Surrogate-model predictions

Calculations on SrHBr(001) with a MgSe$_{2}$(100) overlayer with ML-estimated r2SCAN+rVV10 yield a work of separation of 0.22 J/m².
With ML-estimated r2SCAN+rVV10, we obtain for CdZnTe$_{2}$(001) [zincblende (100)] with an InTe(100) overlayer (remark: this method failed a lab check: work of separation) a work of separation of 0.5 J/m².
Calculations on Co$_{2}$FeSi(100) with a LaRh$_{2}$(111) overlayer with ML-estimated r2SCAN+rVV10 yield a work of separation of 3.99 J/m².
With ML-estimated r2SCAN+rVV10, we obtain for Bi$_{2}$SiO$_{5}$(100) with a Cu$_{3}$TaS$_{4}$(110) overlayer a work of separation of 0.78 J/m².
Calculations on Pb(100) with an IrO$_{2}$(101) overlayer with ML-estimated r2SCAN+rVV10 yield a work of separation of 1.84 J/m².
Calculations on GdNbO$_{4}$(22$\bar{1}$) with a La$_{3}$TaO$_{7}$(110) overlayer with ML-estimated r2SCAN+rVV10 yield a work of separation of 1.7 J/m².
With ML-estimated r2SCAN+rVV10, we obtain for PdSi(101) with a Cu$_{3}$Al(001) overlayer a work of separation of 2.92 J/m².
With ML-estimated r2SCAN+rVV10, we obtain for ferroelectric orthorhombic HfO$_{2}$(110) with a Ti$_{3}$AlC(110) overlayer (remark: this method failed a lab check: work of separation) a work of separation of 2.97 J/m².